## amorphous Sc35Y36Si25Al4 oxide
ML-DFT (r2SCAN) results
remark: a learned potential made the glass
form. energy: -3.47 eV/atom

## amorphous Si68Sc32 oxide
ML-DFT (r2SCAN) results
remark: a learned potential made the glass
form. energy: -3.12 eV/atom

## Te-Se-Ga-As glass (15 at.% Se, 11 at.% Ga and 6 at.% As, balance Te)
ML-r2SCAN+D3 results
remark: a learned potential made the glass
form. energy: -0.04 eV/atom

## amorphous Si56Mg37Al7 oxide
ML-DFT (r2SCAN) results
remark: a learned potential made the glass
form. energy: -2.93 eV/atom

## lanthanum silicon yttrium oxide glass (La0.66Si0.26Y0.08O1.63)
ML-DFT (r2SCAN) results
remark: a learned potential made the glass
form. energy: -3.47 eV/atom

## Se-Sb-Si glass (19 at.% Sb and 15 at.% Si, balance Se)
ML-r2SCAN+D3 results
remark: a learned potential made the glass
form. energy: -0.28 eV/atom

## S-Se-Si glass (30 at.% Se and 24 at.% Si, balance S)
ML-r2SCAN+D3 results
remark: a learned potential made the glass
form. energy: -0.39 eV/atom

## lanthanum tantalum magnesium oxide glass (La0.41Ta0.3Mg0.29O1.655)
ML-DFT (r2SCAN) results
remark: a learned potential made the glass
form. energy: -3.23 eV/atom

## Ti-doped GeO2 glass (7 cation % Ti)
ML-DFT (r2SCAN) results
remark: a learned potential made the glass
form. energy: -2.16 eV/atom

## Ge-Se-As-Te glass (27 at.% Se, 25 at.% As and 14 at.% Te, balance Ge)
ML-r2SCAN+D3 results
remark: a learned potential made the glass
form. energy: -0.01 eV/atom

## amorphous Si61Mg36Ti3 oxide
ML-DFT (r2SCAN) results
remark: a learned potential made the glass
form. energy: -2.92 eV/atom

## silicon magnesium aluminum oxide glass (Si0.5Mg0.36Al0.14O1.57)
ML-DFT (r2SCAN) results
remark: a learned potential made the glass
form. energy: -2.95 eV/atom

## amorphous Ge36Si9Te55
ML-r2SCAN+D3 results
remark: a learned potential made the glass
form. energy: 0.06 eV/atom

## aluminum magnesium tin tantalum oxide glass (Al0.39Mg0.33Sn0.15Ta0.13O1.54)
ML-DFT (r2SCAN) results
remark: a learned potential made the glass
form. energy: -2.82 eV/atom

## Si22.2Al9.5Y6.7Ti1.2O38.6N21.7 glass
ML-DFT (r2SCAN) results
remark: a learned potential made the glass
form. energy: -2.40 eV/atom

## Si20.1Y10.4Ti5.4O59.7N4.5 glass
ML-DFT (r2SCAN) results
remark: a learned potential made the glass
form. energy: -3.07 eV/atom